## HfSi2 in I41/amd, (110) surface
ML-r²SCAN results
adsorption energy of CO by r2SCAN: -1.52 eV

## Rh2Pd6ZnIn7 in #227, (111)-oriented surface
ML-RPBE results
adsorption energy of C by RPBE: 3.65 eV